Machine-learning estimates for possibly hypothetical materials (not first-principles results)

Compound	Method	Remark	Conduction-band offset ΔEc (barrier for electrons) [eV]
amorphous Si0.7P0.3O2.15 on monolayer WS2	ML-r2SCAN with hybrid band edges	a learned potential made the glass; this method failed a lab check	2.7
amorphous Y2O3/InAs interface	ML-r2SCAN with hybrid band edges	a learned potential made the glass; this method failed a lab check	3.1
amorphous Hf0.7In0.3O1.85/InP interface	ML-r2SCAN with hybrid band edges	a learned potential made the glass; this method failed a lab check	1.4
amorphous Ti0.8B0.2O1.9/GaN interface	ML-r2SCAN with hybrid band edges	a learned potential made the glass; this method failed a lab check	0.8